Estimates from a network trained on simulations for possibly hypothetical materials.

| compound | space group | theory | remark | result |
|---|---|---|---|---|
| SrLu2Se4 | Pnma, orthorhombic | ML-r2SCAN | - | clamped-ion dielectric permittivity ε(∞) 6.3 |
| amorphous Zr0.39Mo0.03B0.58 | - | ML-r2SCAN | a learned potential made the glass | energy of formation ΔEf -0.5 eV/atom |